# ML estimates for materials that may not exist (not first-principles results)

Tl4Rb6O15 [Cmc2_1] / ML-r²SCAN / optical dielectric constant calculated with r2SCAN: 3.5
SnGa2ZnO6 [Cmm2] / ML-r²SCAN / optical dielectric constant calculated with r2SCAN: 4.0
TaGaMnO6 [Cm] / ML-r2SCAN+U and HSE06 / electronic dielectric constant: 5.3
Tl2CaZrS4 [P21212] / ML-HSE06, on the structure from r2SCAN+rVV10 / electronic contribution to the relative permittivity at the HSE06 level: 7.1
MgSn3Ge4Te8 [R3m] / ML-r²SCAN / electronic dielectric constant: 32
MnFrF3 [Pm-3m] / ML-HSE06 / electronic dielectric constant: 2.6
LiMg6InS8 [Fm-3m] / ML-r²SCAN / electronic dielectric constant: 5.3
CuZnSc4Te2O12 [R3m] / ML-HSE06 / electronic dielectric constant: 4.4
Fe3Ga3As2Se12 [Pm] / ML-r²SCAN / optical dielectric constant calculated with r2SCAN: 11
ZrCuTlSe2S [Cmcm] / ML-r2SCANh / electronic dielectric constant: 10
Al3FeY4O12 [P-1] / ML-r2SCAN+U and HSE06 / electronic dielectric constant: 4.0
kieserite (MgSO4·H2O) / ML-HSE06 / electronic dielectric constant: 2.4
NaMn2SrO4 [P-1] / ML-r2SCAN+U and HSE06 / electronic dielectric constant: 3.9
Sr2Ti2O4(O2) [Pmma] / ML-r²SCAN / optical dielectric constant calculated with r2SCAN: 5.4
Mn2Ca3O7 [Cmc2_1] / ML-r2SCAN+U and HSE06 / electronic dielectric constant: 5.5
ZnMnGa4S8 [P-4] / ML-HSE06, on the structure from r2SCAN / electronic contribution to the relative permittivity at the HSE06 level: 5.2
BaNaAsS3 [P2_1/c] / ML-HSE06 / electronic dielectric constant: 4.7
C15H16ClNO2S [P-1] / ML-r²SCAN / optical dielectric constant calculated with r2SCAN: 2.8
RaLiN [Pnma] / ML-HSE06 / electronic dielectric constant: 6.6
Mg6SiO8 [Fm-3m] / ML-r²SCAN / electronic dielectric constant: 2.9
Ba6SiGeO2 [P-3c1] / ML-r²SCAN / electronic dielectric constant: 13
Na2O [Fm-3m] / ML-HSE06, on the structure from r2SCAN+rVV10 / electronic contribution to the relative permittivity at the HSE06 level: 2.6
SrCaCdP2 [P21/m] / ML-r²SCAN / optical dielectric constant calculated with r2SCAN: 8
Sn2Ag3Ge3P6 [I-43m] / ML-r²SCAN / electronic dielectric constant: 22